Estimated by a model fitted to DFT

## Pm-3n Nb3Ge(110) on P63/mmc NiAs(10-10)
surrogate r2SCAN+rVV10 results
work of separation: 4.43 J/m2

## Na(110) on BeO(10−10) (wurtzite structure)
surrogate r2SCAN+rVV10 results
remark: this method failed a lab check: a work of adhesion's change between two substrates
work of separation: 0.39 J/m2

## P3221 SiO2(10-10) on P-3m1 HfS2(0001)
surrogate r2SCAN+rVV10 results
work of separation: 0.8 J/m2

## film of Ce(001) on Mo2C(111)
surrogate r2SCAN+rVV10 results
remark: this method has passed no lab check, and failed one on pairs that react
work of separation: 3.72 J/m2

## SrS(100)/CaSe(100) junction
surrogate r2SCAN+rVV10 results
work of separation: 1.09 J/m2

## Cu(110)/tetragonal YSi2(001) junction
surrogate r2SCAN+rVV10 results
work of separation: 2.91 J/m2

## NdAlO3(01-12)/BiGaO3(001) junction
surrogate r2SCAN+rVV10 results
work of separation: 2.11 J/m2

## Pt2Si(101)/Li(100) junction
surrogate r2SCAN+rVV10 results
work of separation: 2.77 J/m2

## Pd4Se(001)/Na2Te(110) junction
surrogate r2SCAN+rVV10 results
remark: this method failed a lab check: work of separation
work of separation: 1.28 J/m2

## Pt(111)/V3Ge(110) junction
surrogate r2SCAN+rVV10 results
work of separation: 6 J/m2

## film of Zr(0001) on LaOCl(001)
surrogate r2SCAN+rVV10 results
remark: this method failed a lab check: a work of adhesion's change between two substrates
work of separation: 0.9 J/m2

## SrTl(110)/PrCd(110) junction
surrogate r2SCAN+rVV10 results
work of separation: 1.69 J/m2